Surrogate-model predictions

Q: What does ML-estimated r2SCAN+rVV10 give for RuAl(110) on PbF2(110) (fluorite structure) (remark: this method failed a lab check: a work of adhesion's change between two substrates)?
A: The ideal work of separation is 0.84 J/m^2.